# Surrogate-model predictions for real and hypothetical materials (not calculations)

Crystal	Space group	Case	Functional	Remark	Result
BaCdOS	P63mc	(10-10) surface	ML-DFT (r2SCAN)	-	surface energy 0.5 J/m²
ZrSiTe3S	Cmc2_1	-	ML-r2SCAN and r2SCAN+rVV10	-	static permittivity 13
V2Ge2N	P63/mmc	-	ML-DFT (r2SCAN)	-	energy of formation -0.5 eV per atom
RbNa2NbO4	P2_1/m	(011)-oriented surface	ML-DFT (r2SCAN)	-	ionization potential 4.6 eV
amorphous Si66La23Cd11 oxide	-	-	ML-DFT (r2SCAN)	a learned potential made the glass	predicted gap with tail states 4.3 eV
YPdGe2	Cmcm	(010)-oriented surface	ML-DFT (r2SCAN)	-	work function 4.7 eV
AgIrF5	C2/c	-	ML-DFT (r2SCAN)	-	hole mass 4 m_e
β-Al1.5Ga0.5O3/β-AlIn0.25Ga0.75O3 on β-Al0.5In0.25Ga1.25O3(010)	-	-	an ML model of a dielectric-dependent hybrid + SOC	this method failed a lab check	hole barrier from the first layer into the second 0.0 eV
Cu2(OH)I	Pnma	-	ML-DFT (r2SCAN)	-	static permittivity 9
melt-quenched amorphous Al0.55Ti0.22Ta0.18Si0.05O1.815	-	-	ML-hybrid DFT (HSE06)	a learned potential made the glass	predicted gap with tail states 4.5 eV
IrNS	P2_13	-	ML-DFT (r2SCAN)	-	mean electron mass 0.7 electron masses
CsGa7Se11	P-1	temperature: 300	ML-r2SCAN+rVV10	-	mean lattice thermal conductivity with one isotope of each element at 300 K by the Boltzmann equation in r2SCAN 0.8 W/(m K)
ErFeTeO6	I4cm	-	ML-r2SCAN+U and HSE06	-	electronic permittivity 4.1
crystalline Hf3Ta on amorphous ZrO2 with 4.5 O/nm² between them	-	-	ML-DFT (r2SCAN)	a learned potential made the glass; this method failed a lab check	effective work function 3.6 eV
MnHf2O5	Cmcm	-	ML-hybrid DFT (HSE06)	-	electronic permittivity 3.7
trigonal Te(10-10) on a chalcopyrite MgGeP2(001) substrate	-	-	ML-r2SCAN+rVV10 with HSE06 band edges	-	valence offset (film less substrate) 0.9 eV
CdIn4Sb4Se	R3m	-	ML-r2SCAN and r2SCAN+rVV10	-	static permittivity 16
Mg2CdZnTe4	I-4	-	ML-DFT (r2SCAN)	-	electronic permittivity 6.1
4H-SiC covered by Hf0.6Bi0.4O1.31N0.33	-	-	ML-r2SCAN with hybrid band edges	a learned potential made the glass; this method failed a lab check	electron barrier -0.4 eV
Mg4SbPO	I4mm	-	ML-DFT (r2SCAN)	-	electronic permittivity 8
Ca2BaMoO6	P2_1/c	-	ML-DFT (r2SCAN)	-	electronic permittivity 4.4
α-CaF2(111) on a tetragonal Ba4As2O(001) substrate	-	-	ML-r2SCAN+rVV10 with HSE06 band edges	-	valence offset (film less substrate) -6.3 eV
ScYAl	P-6m2	-	ML-DFT (r2SCAN)	-	predicted band gap 0.0 eV
GaAs0.625Sb0.375/In0.3125Ga0.6875P heterojunction, coherently strained to (001)-oriented GaAs	-	-	ML-HSE06 + SOC	this method failed a lab check	hole barrier from the first layer into the second 1.0 eV